Values estimated by a neural network for known or invented materials.

ML-r²SCAN+rVV10 run on bilayer SrHI (remark: this method failed a lab check) finished: work of separation = 0.251 J/m²
ML-r²SCAN+rVV10 run on bilayer RhTeCl (remark: this method failed a lab check) finished: work of separation = 0.290 J/m²
ML-r²SCAN+rVV10 run on bilayer CaIn2Te4 (remark: this method failed a lab check) finished: work of separation = 0.250 J/m²
ML-r²SCAN+rVV10 run on bilayer Ta3SiTe6 (remark: this method failed a lab check) finished: work of separation = 0.362 J/m²
ML-r²SCAN+rVV10 run on bilayer MgPGe3 (remark: this method failed a lab check) finished: work of separation = 0.335 J/m²
ML-r²SCAN+rVV10 run on bilayer Cr3Te4 (remark: this method failed a lab check) finished: work of separation = 0.390 J/m²
ML-r²SCAN+rVV10 run on bilayer GaBi2S4Cl (remark: this method failed a lab check) finished: work of separation = 0.387 J/m²
ML-r²SCAN+rVV10 run on bilayer LiTa2S4 (remark: this method failed a lab check) finished: work of separation = 0.395 J/m²